crystal, symmetry, case, method, remark, result
NaTmZrSc4Se10, P321, -, ML-r2SCAN+rVV10, -, CBM effective mass 1.0 mₑ
SiGe (Ge content 43.75%)/Si0.125Ge0.84375Sn0.03125 interface (substrate: Ge(110)), -, -, ML-HSE06 + SOC, this method failed a lab check, conduction-band offset (Si0.125Ge0.84375Sn0.03125 minus Si0.5625Ge0.4375) 0.2 eV
rubidium bromate (RbBrO3), Pnma, -, ML-HSE06+D3, -, ΔH_f -0.6 eV atom⁻¹
Pd3Au2Al, R-3m, -, ML-r2SCAN, -, ρ(300 K) 6 micro-ohm cm
Zr3Mg2, Fddd, (001) surface, ML-r2SCAN, -, work function φ 3.8 eV
Ti(SeO3)2, Pa-3, -, ML-r2SCAN, -, low-frequency dielectric constant 23
a-SiO2/a-HfO2 heterostructure with a ternary oxide interlayer of 50 cation% Cs and 50 cation% La, -, -, ML-r2SCAN, a learned potential made the glass; this method failed a lab check; the HfO2 is largely crystalline, threshold voltage shift -1.35 V
PbTa on amorphous HfSiO4, -, -, ML-r2SCAN, a learned potential made the glass, unrelaxed work of separation 0.2 J/m²
ScCoAu4, P4/mmm, (1 1 3) facet, ML-r2SCAN, -, work function φ 4.5 eV
SrAl2Sn2, I4/mmm, -, ML-r2SCAN, -, estimated VBM–CBM gap 0.0 eV
Ga3AlN4, Cm, -, ML-r2SCAN, -, ε_elec from r2SCAN 5.1
germanium(II) sulfide (GeS), Pnma, "S vacancy diffusion, ion charge: -2, path: the easiest", ML-r2SCAN+rVV10 on a learned potential's paths, -, migration barrier E_m 0.7 eV
InGaP (In content 81.25%)/Al0.8125Ga0.1875As0.875Sb0.125 interface (substrate: GaP(110)), -, -, ML-HSE06 + SOC, this method failed a lab check, valence-band offset (In0.8125Ga0.1875P minus Al0.8125Ga0.1875As0.875Sb0.125) -0.2 eV
Ca2MnWO6, R3, -, ML-HSE06, -, ΔH_f -2.6 eV atom⁻¹
Ag2MgPbSe4, I-4, (1 0 0) facet, ML-RPBE, -, CO adsorption energy (RPBE) -0.2 eV
amorphous ZrO2-doped HfO2 (19 mol% ZrO2), -, -, ML-r2SCAN+rVV10, a learned potential made the glass, formation energy -3.7 eV atom⁻¹
C16H12K2O6, P2_1/c, Cl-for-O substitution (Cl_O), ML-r2SCAN+rVV10 with HSE06 band edges, further charges may be stable, donor level (+/0) above E_v 2.6 eV
"crystalline Zr3YN4 deposited on a-HfO2, with 7 interfacial O atoms per nm²", -, -, ML-r2SCAN, a learned potential made the glass, unrelaxed work of separation 4.4 J/m²
"BaSi6/Si (110), with Pt segregation", -, -, ML-r2SCAN with HSE06 band edges, this method failed a lab check, n-type Schottky barrier 0.6 eV
SrCoGe2, Cmcm, -, ML-r2SCAN, -, ρ(300 K) 39 micro-ohm cm
Y2Cd3P3At9, Cm, -, ML-r2SCAN+rVV10, -, hole eff. mass 1.2 mₑ
HgAlSbSe, R3m, -, ML-r2SCAN+rVV10, -, "isotopically pure average lattice thermal conductivity at 300 K (r2SCAN, BTE) 1.7 W/m-K"
O in the Co matrix (T = 600 K), -, -, ML-r2SCAN, -, Gibbs free energy of grain boundary segregation -1.0 eV
a-Si0.91Ca0.09O1.72N0.13, -, -, ML-r2SCAN with HSE06's shift, a learned potential made the glass; this method failed a lab check, estimated optical gap E_opt from Tauc extrapolation 6.5 eV